## Na2LaAcSe4 (space group P2/m)
ML-r²SCAN+rVV10 results
remark: without LO-TO splitting
highest optical phonon frequency at Γ: 186 1/cm

## YHfMgO5 (space group Pnma)
ML-DFT (r2SCAN) results
remark: without LO-TO splitting
highest optical phonon frequency at Γ: 816 1/cm

## Li5CoCl8 (space group Cmmm)
ML-r²SCAN+U results
remark: without LO-TO splitting
highest optical phonon frequency at Γ: 373 1/cm

## Cs5IF4 (space group C2/m)
ML-r²SCAN+rVV10 results
remark: without LO-TO splitting
highest optical phonon frequency at Γ: 240 1/cm

## LiY2TlO (space group P4/mmm)
ML-DFT (r2SCAN) results
remark: without LO-TO splitting
highest optical phonon frequency at Γ: 433 1/cm

## Mg(OH)I (space group Pnma)
ML-DFT (r2SCAN) results
remark: without LO-TO splitting
highest optical phonon frequency at Γ: 3696 1/cm

## C16H12O5S (space group P-1)
ML-DFT (r2SCAN) results
remark: without LO-TO splitting
highest optical phonon frequency at Γ: 3219 1/cm

## C8H9BF5NS (space group P-1)
ML-r²SCAN+rVV10 results
remark: without LO-TO splitting
highest optical phonon frequency at Γ: 3177 1/cm

## Mg2SeS (space group P4/nmm)
ML-HSEsol results
remark: without LO-TO splitting
highest optical phonon frequency at Γ: 345 1/cm

## LiSrCdInSe4 (space group I-4)
ML-r²SCAN+U results
remark: without LO-TO splitting
highest optical phonon frequency at Γ: 314 1/cm

## BaSr2Ti6O15 (space group Cmcm)
ML-DFT (r2SCAN) results
remark: without LO-TO splitting
highest optical phonon frequency at Γ: 881 1/cm

## HCdVO4 (space group Cmcm)
ML-DFT (r2SCAN) results
remark: without LO-TO splitting
highest optical phonon frequency at Γ: 2793 1/cm